Surrogate-model predictions

Calculations on cubic Si (110) covered by cubic Pd3Sn (100) with ML-predicted r2SCAN+rVV10 (remark: this method failed a lab check: work of separation) yield an interface separation energy of 3.93 J/m².